Estimates, from a fitted model

For each compound: ML-estimated band gap [electron volts]; ML-estimated atomic volume [Å³]; ML-estimated thermal conductivity [W/(m K)]; ML-estimated high-frequency relative permittivity; ML-estimated highest zone-center phonon frequency [THz]
CuCd(CN)4 4.27, 19.3, 2.87, 2.61, 65
Se5O2(VO4)2 2.06, 14.6, 2.08, 4.18, 26
CdAgSbS4 1.85, 23, 0.69, 7.0, 11
EuNiS3 0.47, 18.6, 2.27, 12.2, 11
HfSeO 2.48, 16.5, 4.17, 6.9, 16
HoH6Cl3Se3 (P21/c) 3.50, 19.2, 1.15, 3.51, 73
Sb0.98Bi0.02SBr 2.12, 26, 0.94, 8.3, 9.4
Tl2ZnSn0.08Ge0.92S4 (I-4, no. 82) 2.38, 24, 0.64, 6.7, 12
TiCsS2 1.41, 27, 1.24, 5.00, 12
KGe0.15Si1.85P3 1.66, 23, 5.4, 7.5, 17
La1.2Y0.8S5 2.11, 22, 1.35, 7.0, 13
CaK2Li4P4O14 7.43, 12.7, 1.41, 2.39, 35
Mn2P3I 0.96, 19.2, 4.17, 11.0, 13
Pb0.18Sn0.82Te 0.08, 32, 1.89, 45.8, 1.4
Eu3Ag2Sn2Se7.92S0.08 1.73, 27, 0.65, 8.2, 6.6
EuLa0.98Sm0.02CuSe3 (Pnma) 1.70, 25, 1.12, 7.6, 6.0